## Si0.68K0.2P0.12Ox glass
ML-DFT-r2SCAN results
remark: a learned potential made the glass
zero-frequency dielectric constant: 5.0

## Hf0.73B0.21In0.06Ox glass
ML-DFT-r2SCAN results
remark: a learned potential made the glass
zero-frequency dielectric constant: 16

## Al0.28Ba0.25Si0.23B0.24Ox glass
ML-DFT-r2SCAN results
remark: a learned potential made the glass
zero-frequency dielectric constant: 8

## silicon zirconium oxynitride glass (Si0.87Zr0.13O1.021N0.653)
ML-DFT-r2SCAN results
remark: a learned potential made the glass
zero-frequency dielectric constant: 7.2

## amorphous Zr71La29 oxynitride with 50% N
ML-DFT-r2SCAN results
remark: a learned potential made the glass
zero-frequency dielectric constant: 28

## As0.59S0.29P0.06Sb0.06 glass
ML-DFT-r2SCAN results
remark: a learned potential made the glass
zero-frequency dielectric constant: 15

## tin barium boron oxynitride glass (Sn0.8Ba0.12B0.08O0.062N1.185)
ML-DFT-r2SCAN results
remark: a learned potential made the glass
zero-frequency dielectric constant: 18

## Zr0.4Ga0.39Te0.21Ox glass
ML-DFT-r2SCAN results
remark: a learned potential made the glass
zero-frequency dielectric constant: 17

## amorphous La71Te29 oxynitride with 10% N
ML-DFT-r2SCAN results
remark: a learned potential made the glass
zero-frequency dielectric constant: 22

## Ba0.58Hf0.42Ox glass
ML-DFT-r2SCAN results
remark: a learned potential made the glass
zero-frequency dielectric constant: 15

## Hf0.77Si0.12Ta0.11Ox glass
ML-DFT-r2SCAN results
remark: a learned potential made the glass
zero-frequency dielectric constant: 17

## Se0.62S0.2Ta0.18 glass
ML-DFT-r2SCAN results
remark: a learned potential made the glass
zero-frequency dielectric constant: 12